Estimated by a model fitted to DFT

{"formula": "alpha-quartz SiO2", "sg": "P3221", "case": "Nb substituting for Si directly beside one Y atom in place of a host Si atom", "xc": "ML-estimated HSE06", "defect-pair binding energy for Nb_Si(+1) + Y_Si(+1) → Nb_Si–Y_Si(+2) [eV]": 0.25}
{"formula": "rutile TiO2", "case": "C_O-Y_Ti pair", "xc": "ML-estimated HSE06", "binding energy (positive if they attract) (C_O(+4) + Y_Ti(-1) → C_O–Y_Ti(+3)) [eV]": 0.32}
{"formula": "cubic Y2O3", "sg": "Ia-3", "case": "extra, interstitial potassium atom beside substitutional arsenic on the oxygen sublattice", "xc": "estimated HSE06", "charge-conserving binding energy for As_O(+2) + K_i(+1) → As_O–K_i(+3) [eV]": -0.19}
{"formula": "β-Ga2O3", "case": "complex of zirconium substituting for gallium and interstitial cobalt", "xc": "estimated HSE06", "binding energy of the complex formed via Zr_Ga(+1) + Co_i(+1) → Zr_Ga–Co_i(+2) [eV]": -0.46}